At the ML-r2SCAN+rVV10 level, Gd2BiO2(103) with a MoSi2(001) overlayer, coincidence cell 2 (remark: this method failed a lab check) shows a work of separation of 1.6 J/m².

According to ML-r2SCAN+rVV10, tetragonal BaTiO3(210) with a Li(111) overlayer (remark: this method failed a lab check) has a work of separation of 1.9 J/m².

At the ML-r2SCAN+rVV10 level, Ti2AlC(0001) with an ErMg(110) overlayer (remark: this method failed a lab check) shows a work of separation of 3.0 J/m².

At the ML-r2SCAN+rVV10 level, Cu(100) with a LiPd(10-11) overlayer, coincidence cell 4 (remark: this method failed a lab check) shows a work of separation of 2.7 J/m².

According to ML-r2SCAN+rVV10, GaSb(110) with an YN(100) overlayer (remark: this method failed a lab check) has a work of separation of 0.6 J/m².

According to ML-r2SCAN+rVV10, Ti5Te4(110) with a monoclinic HfO2(10-1) overlayer (remark: this method failed a lab check) has a work of separation of 1.1 J/m².

At the ML-r2SCAN+rVV10 level, Bi2GeTe4(0001) with a Co2MnGe(100) overlayer (remark: this method failed a lab check) shows a work of separation of 1.9 J/m².

According to ML-r2SCAN+rVV10, SiWO4(010) [Pnna] with a Hf5Al3N(0001) overlayer (remark: this method failed a lab check) has a work of separation of 2.7 J/m².

At the ML-r2SCAN+rVV10 level, WSe2(0001) with a Nb3Al2C(110) overlayer (remark: this method failed a lab check) shows a work of separation of 0.9 J/m².

According to ML-r2SCAN+rVV10, AgAlSe2(101) with a WN(10-10) overlayer (remark: this method failed a lab check) has a work of separation of 0.7 J/m².

According to ML-r2SCAN+rVV10, R-3 Mo3Te4(10-11) on P3121 GeO2(10-10) (remark: this method failed a lab check) has a work of separation of 1.0 J/m².

At the ML-r2SCAN+rVV10 level, Fd-3m YNi2(100) on Fm-3m HgF2(110), fit 3 (remark: this method failed a lab check) shows a work of separation of 4.8 J/m².

According to ML-r2SCAN+rVV10, Ca3AsN(110) with a V5Si3(101) overlayer (remark: this method failed a lab check) has a work of separation of 1.8 J/m².

At the ML-r2SCAN+rVV10 level, CuAu(101) with a NbAs(101) overlayer (remark: this method failed a lab check) shows a work of separation of 2.5 J/m².

At the ML-r2SCAN+rVV10 level, InGaO3(0001) with a Rh2P(100) overlayer (remark: this method failed a lab check) shows a work of separation of 1.8 J/m².

According to ML-r2SCAN+rVV10, P4/nmm BiOI(001) on R3m GeTe(11-20) (remark: this method failed a lab check) has a work of separation of 0.2 J/m².

At the ML-r2SCAN+rVV10 level, Cu(110) with a Ba3P14(010) overlayer, coincidence cell 4 (remark: this method failed a lab check) shows a work of separation of 1.5 J/m².

At the ML-r2SCAN+rVV10 level, MgH2(100) with an YSi(111) overlayer (remark: this method failed a lab check) shows a work of separation of 1.1 J/m².

At the ML-r2SCAN+rVV10 level, AgAlO2(10-10) with a tetragonal ZrO2(001) overlayer (remark: this method failed a lab check) shows a work of separation of 0.9 J/m².

According to ML-r2SCAN+rVV10, P-4m2 HgCdTe2(112) [zincblende (110)] on Pnma MoO3(100) (remark: this method failed a lab check) has a work of separation of 0.2 J/m².

At the ML-r2SCAN+rVV10 level, R-3m TlErS2(0001) on Fd-3m Ge(111) (remark: this method failed a lab check) shows a work of separation of 0.5 J/m².

According to ML-r2SCAN+rVV10, CuInS2(110) with a NaF(100) overlayer (remark: this method failed a lab check) has a work of separation of 0.4 J/m².

At the ML-r2SCAN+rVV10 level, Ni(111) with an Ag2BaSnS4(010) overlayer (remark: this method failed a lab check) shows a work of separation of 1.8 J/m².

At the ML-r2SCAN+rVV10 level, CuInS2(103) with a BAs(111)B overlayer (remark: this method failed a lab check) shows a work of separation of 1.8 J/m².

According to ML-r2SCAN+rVV10, Pnma LaLuO3(001) on C2/m CaV2O6(001) (remark: this method failed a lab check) has a work of separation of 1.3 J/m².

At the ML-r2SCAN+rVV10 level, 4H SiC(10-10) with a RhSi(100) overlayer (remark: this method failed a lab check) shows a work of separation of 2.8 J/m².

According to ML-r2SCAN+rVV10, hexagonal BN(0001) with a CdTe(111)B overlayer (remark: this method failed a lab check) has a work of separation of 0.3 J/m².

According to ML-r2SCAN+rVV10, BaTe3(101) with an YPtSb(110) overlayer (remark: this method failed a lab check) has a work of separation of 1.3 J/m².

At the ML-r2SCAN+rVV10 level, hexagonal MoTe2(0001) with an AgIn5Se8(001) overlayer (remark: this method failed a lab check) shows a work of separation of 0.3 J/m².

At the ML-r2SCAN+rVV10 level, F-43m GaP(111)B on Fm-3m CdF2(111) (remark: this method failed a lab check) shows a work of separation of 0.8 J/m².

At the ML-r2SCAN+rVV10 level, tetragonal VP(101) with a BiI3(0001) overlayer (remark: this method failed a lab check) shows a work of separation of 0.6 J/m².

According to ML-r2SCAN+rVV10, TiO2(110) [P42/mnm] with a NaCl(100) overlayer (remark: this method failed a lab check) has a work of separation of 0.3 J/m².